Estimates from a network trained on simulations for materials that may not exist (not calculations)

ML-r²SCAN predicts that tetragonal K2AlF5 (potassium aluminum fluoride) [P4/mmm] has a cohesive energy of 4.66 eV atom⁻¹.
ML-r²SCAN predicts that orthorhombic intermetallic Ta2In3 [Fdd2] has a cohesive energy of 4.48 eV atom⁻¹.
ML-r²SCAN+rVV10 predicts that monoclinic LuTaO4 (lutetium tantalum oxide) [P21/c] has a cohesive energy of 7.57 eV atom⁻¹.
ML-r²SCAN+rVV10 gives rhombohedral Sb10S3 [R-3m] a cohesive energy of 2.93 eV atom⁻¹.
ML-r²SCAN predicts that trigonal Ba2H3I [P-3m1] has a cohesive energy of 3.05 eV atom⁻¹.
ML-r²SCAN gives cubic GeAg7 [Fm-3m] a cohesive energy of 2.89 eV atom⁻¹.
ML-r²SCAN gives orthorhombic intermetallic Ba3Pd4 [Cmcm] a cohesive energy of 3.77 eV atom⁻¹.
ML-r²SCAN predicts that Ga2B2AsTe [P-3m1] has a cohesive energy of 3.99 eV atom⁻¹.